Rough figures, taken from calculations and perturbed at random.

The approximate r2SCAN (Ansatz, relaxing) data give the E_seg per defect for a Σ5(210) grain boundary in Cu with S for its roomy atom as -1.60 eV.
In the case of Mo Σ5(310) GB + C_i (site 3, ×2 cell), the E_seg per defect from approximate r2SCAN (VASP, on a learned potential's structure, coarse mesh) is -2.61 eV.
The approximate r2SCAN (Ansatz, on a learned potential's structure, coarse mesh) number for the E_seg per defect of Cu Σ5(210) GB + C_i (site 2, ×2 cell) is -1.1 eV.
The short answer is that the approximate r2SCAN E_seg per defect for a Σ7(123) grain boundary in Mo with O in hole 1 is -2.9 eV.
According to approximate r2SCAN (Ansatz, on a learned potential's structure, mesh ang: 32), the E_seg per defect for a Σ11(113) grain boundary in Ir with H in hole 1 equals about -0.30 eV.
Approximate r2SCAN (Ansatz, on a learned potential's structure, mesh ang: 32) E_seg per defect for a Σ5(310) grain boundary in copper with sulfur occupying interstice 1 and oxygen replacing the host atom at the spacious site: about -0.6 eV.
For a (11-23) grain boundary in Ru with C in hole 2, the approximate r2SCAN E_seg per defect is -1.28 eV.
For Cu Σ7(123) GB + C_i (site 2), the E_seg per defect at the approximate LDA (VASP, on a learned potential's structure) level of theory is -0.8 eV.
